Estimated by a model fitted to DFT

Calculations on P-6m2 MoP(10-10) on an I-42d CuAlTe2(110) substrate with surrogate r2SCAN+rVV10 (remark: this method failed a lab check: work of separation) yield a work per unit area to separate the interface into two free surfaces of 0.84 J/m2. Calculations on P-43m Cu3TaSe4(110) on Pnma CaTiO3(001) with surrogate r2SCAN+rVV10 yield a work per unit area to separate the interface into two free surfaces of 0.82 J/m2.